- Pnnm CuSe2(010) on Pnma MoO3(100): ML-r2SCAN+rVV10 with HSE06 band edges (remark: this method failed a lab check) n-SBH 0.34 eV
- amorphous Ge–Si–As–S (6 at.% Ge, 5 at.% Si, 23 at.% As and 66 at.% S): an ML model of a learned potential ρ 2.54 g/cm³